Estimates from a network trained on simulations for materials that may not exist:

[ML-r2SCAN] copper silver tin selenide (CuAg2SnSe4) (F222): ε2 at 5 eV excluding the intraband (Drude) term = 7.52
[ML-r2SCAN] Al-Ga compound AlGa2 (Cmmm): ε2 at 5 eV excluding the intraband (Drude) term = 1.07